These notes report only estimates from a machine-learned model of what the named methods would give, not calculations or measurements. Some random noise has been added.

The ML-predicted r2SCAN number for the minimum segregation energy (interface minus semiconductor interior, at the most favourable site) of S on a host lattice site sitting between the ZrVSi film and the Si(001) surface (remark: an idealized interface) is about -2.86 eV.
We consider a substitutional C atom at the Ge(001) face beneath a layer of Ti (hcp) (remark: an idealized interface), for which the ML-predicted r2SCAN segregation energy (dopant energy at the best interface site minus that inside the semiconductor) is -3.19 eV.
Density functional theory with ML-predicted r2SCAN puts the best-site segregation energy for substitutional Be on the Si site at the interface that Si(111) forms with TiPt3 (relaxed from COD 1539263) (remark: an idealized interface) at -1.6 eV.
[ML-predicted r2SCAN] The bulk-to-interface segregation energy for the NbIr/Si(110) heterointerface hosting an extra Na atom between lattice sites (remark: an idealized interface) is -1.9 eV.
For the best-site segregation energy of an interface between Ca and Si(001) containing interstitial Hf (remark: an idealized interface), ML-predicted r2SCAN yields -1.8 eV.
The ML-predicted r2SCAN prediction for the dopant segregation energy of a single Nb interstitial at the NiSi (MnP type)/SiGe(110) interface (remark: an idealized interface) is -1.7 eV.
We report the ML-predicted r2SCAN segregation energy (minimum dopant energy over interface sites minus its energy within the semiconductor) for an interface between GdSi and Ge(001) containing the Co_i defect (remark: an idealized interface) as -3.69 eV.
For the interfacial segregation energy of the Ru interstitial at the interface of Gd3Si5 on SiGe(001) (remark: an idealized interface), ML-predicted r2SCAN yields -2.3 eV.
At the ML-predicted r2SCAN level, the interfacial segregation energy (energy at the preferred interface site, taking the semiconductor interior as zero) for a single Ti interstitial at the interface of Si(001) with an overlayer of TaS2 (relaxed from COD 9007815) (remark: an idealized interface) is -3.6 eV.
